Estimates, from a fitted model

Columns: ML-estimated E_g [electronvolts]; ML-estimated Young's modulus E [GPa]; ML-estimated bulk modulus [GPa]; ML-estimated formation enthalpy [eV atom⁻¹]; ML-estimated microhardness [GPa]
Ga₀.₄₉B₀.₅₁P 2.1 220 126 -0.45 16
Nb₀.₅NdS₄V₀.₅ 1.4 64 63 -1.5 3.2
C6 Cs3 N6 P1 (P1̄) 5.9 11 12.4 -0.14 1.2
CdSiBi0.08As1.92 1.4 80 73 -0.17 5.6
Ag7 P3 Se11 1.7 31 35.6 -0.17 1.4
Ag5 Cl2 O1 P1 S3 (Amm2) 2.6 27 35.5 -0.52 1.1
BiI₀.₂₈Br₀.₇₂ 0.19 20 19.7 -0.45 0.58
As1 S1 Sb1 Sn1 0.67 45 36.3 -0.25 1.2
NaBSe2O8 4.9 46 27.8 -1.3 2.8
Na₁.₈K₀.₂PtF₆ 3.1 39 31.6 -2.3 1.9
C1 Ca1 O3 Sr1 5.1 80 71 -2.7 4.0
Ge1 Hg1 S4 Tl2 2.1 29 28.2 -0.38 0.9
Cs4 O12 W3 Zn1 4.8 39 31.3 -2.3 3.2
BaBrI₀.₈Te₀.₂ 4.1 30 25.0 -2.3 0.8
Al2 Br11 Pd1 Tl3 2.2 13 11.9 -1.1 0.73
CaNa4Ge2Se6 2.5 41 30.3 -1.2 2.0
Ag₁.₉₅Na₀.₀₅Te 0.39 36 53 -0.13 0.40
Cs2Sn0.87Ga0.13I5.97 1.2 13 10.5 -1.1 0.66
Cs2 P2 Pd1 S6 2.1 18 13.4 -0.8 1.2
Ir₀.₀₈Pt₀.₉₂O₂ 1.2 210 235 -0.61 12
CuBiSeO₀.₉₆S₀.₀₄ (P4/nmm) 0.8 80 83 -0.71 1.5
Ba1 Cs2 Sn3 Te8 1.1 21 13.8 -0.75 1.1
Ba2 Ga1 N1 Si1 0.59 65 47.1 -0.66 3.6
Al1 Ga1 S4 Sr1 4.2 61 42.1 -1.6 3.0